amorphous Ni48Ti35Mo17 | ML-r²SCAN (remark: a learned potential made the glass) | formation energy relative to the pure elements: -0.15 eV/atom
a-Nb₃₉La₈Se₅₃ | ML-r²SCAN (remark: a learned potential made the glass) | zero-frequency dielectric constant: 19.9